# Output of a DFT surrogate for known or invented materials

Calculations on InGaMoO6 [P42nm] (at 300 K) with ML-r²SCAN yield an isotopically pure lattice thermal conductivity of 6 W/(m K).
With ML-r2SCAN+rVV10, we obtain for ordered Mg₀.₆Zn₀.₄GeP₂ [C2, #5] a mean lattice thermal conductivity with one isotope of each element at 300 K by the Boltzmann equation in r2SCAN of 20 W/(m K).